ML estimates for materials that may not exist (not simulated directly).

When Ta2HgS4 (P2/c) is calculated with ML-r2SCAN+rVV10, the predicted electronic band gap is 0.00 eV.